ML-r²SCAN with HSE06 band edges gives a carbon self-interstitial in Al2C7N2Si7 (P3m1) (under the most favorable growth conditions for the defect) (remark: further charges may be stable) a formation energy with the Fermi level at midgap of 5.45 eV.